In place of calculations or measurements, all entries below give a machine-learned model's estimate of what the named method would yield. Some random noise has been added.

The table lists the ML-predicted r2SCAN+rVV10 work of separation for the Sn(100)/Mo5Si3(101) stack with 1.9 atoms of F per square nanometre between the layers (remark: this method has passed no lab check, and failed one on pairs that react) as 1.3 J m⁻².
We consider As on O's site next to interstitial Sc in rutile TiO2 (P42/mnm), for which the ML-predicted HSE06 hybrid DFT binding energy (positive if they attract) (between neutral defects) is about 0.46 eV.
Modelling a single Fe interstitial at the buried interface of Mo-covered Si(111) (remark: an idealized interface) with ML-predicted r2SCAN meta-GGA, one finds that the interface segregation energy is about -2.2 eV.
The binding energy E_b (positive if bound) for neutral defects for a Ru interstitial complexed with substitutional Au on the Al site in theta-alumina, according to ML-predicted HSE06 hybrid DFT, is about 5.6 eV.
We consider Zn on Ge's site next to interstitial Cu in zinc-blende SiGe (F-43m, an ordered alloy), for which the ML-predicted HSE06 hybrid DFT Eb (> 0 is attractive) for neutral defects is 1.67 eV.
[ML-predicted r2SCAN+rVV10] The separation energy per unit area (after relaxation, impurity kept on the side that minimizes the energy) for ReB2(10-10) coated with Al(001), with C at a coverage of 0.50 ML at the boundary (remark: this method has passed no lab check, and failed one on pairs that react) is about 3.4 J m⁻².
When the Si$_\text{La}$–Hf$_\text{i}$ center in A-La$_2$O$_3$ is treated with ML-predicted HSE06 hybrid DFT, the pair binding energy (neutral pair from neutral constituents, positive if bound) is 1.8 eV.
Within ML-predicted r2SCAN meta-GGA, the interface segregation energy (referenced to the dopant inside the semiconductor, negative if the best interface site attracts it) for one C atom in place of a host Ge atom where Rh (fcc) meets Ge(110) (remark: an idealized interface) comes to -0.7 eV.
We report the ML-predicted r2SCAN meta-GGA relaxed adhesion energy (work per area to split the interface, minimized over which surface keeps the impurity) for an interface holding S at 0.78 monolayer coverage between Rh(111) and ThO2(111) (remark: not checked against measurements) as 0.1 J m⁻².
As for an interstitial tungsten atom next to an interstitial niobium atom (Wᵢ–Nbᵢ) in monoclinic zirconium oxide, the pair binding energy (isolated defects minus complex) for neutral defects with ML-predicted HSE06 hybrid DFT comes out at 0.03 eV.
Property: interfacial work of separation (both surfaces relaxed, impurity retained by the one that binds it more strongly); system: C-terminated WC(0001) covered first with 11.4 atoms of Mn per square nanometre and then with Os(0001) (remark: this method has passed no lab check, and failed one on pairs that react); ML-predicted r2SCAN+rVV10 value: about 4.53 J m⁻².
With the ML-predicted HSE06 hybrid DFT functional, the interstitial binding energy (relative to the existing neutral cluster and a distant neutral interstitial, positive if bound) for the H interstitial trapped by the vacancy-dopant cluster Zn2V in silicon-I works out to 2.1 eV.
For the carbon-hydrogen pair (C_Ge–H_i) in α-germanium, the association energy for neutral pair from neutral constituents (positive means attraction) at the ML-predicted HSE06 hybrid DFT level of theory is 1.59 eV.
Estimated trapping energy (energy released when the neutral cluster binds one more neutral interstitial) for the vacancy-dopant cluster P3V in diamond-cubic germanium with the Li_i defect attached (ML-predicted HSE06 hybrid DFT): 2.37 eV.
Applied to Cu(001) bonded to V2C(111) with 0.36 ML of B in between (remark: this method has passed no lab check, and failed one on pairs that react), ML-predicted r2SCAN+rVV10 gives the relaxed film-substrate work of separation as 4.0 J m⁻².
Result for the interface between Al(001) and MoSi2(001) containing H at 10.9 atoms per nm² (remark: this method has passed no lab check, and failed one on pairs that react), ML-predicted r2SCAN+rVV10 level, relaxed work of separation: about 0.9 J m⁻².
Turning to a single C atom replacing Si at an interface site in the Zn/Si(100) stack (remark: an idealized interface), the ML-predicted r2SCAN meta-GGA interface segregation energy (lowest-energy interface site minus semiconductor bulk site) amounts to about -0.13 eV.
For the binding energy of the complex (energy released on pairing) for neutral pair from neutral constituents of a H–Re defect pair (H_Ge–Re_Ge) in diamond-cubic germanium (Fd-3m, no. 227), ML-predicted HSE06 hybrid DFT yields about 1.90 eV.
